Machine-learning estimates, not calculations

| formula | system | method | fixed-charge binding energy (q = +2) [eV] |
|---|---|---|---|
| 4H-SiC | S_C-S_C pair | ML-HSE06 | 0.28 |